Output of a DFT surrogate for possibly hypothetical materials (not simulated directly)

Zn7AlSc2La2 [P6322, hexagonal]
functional: ML-r²SCAN
bare plasma frequency ωpl: 3.0 eV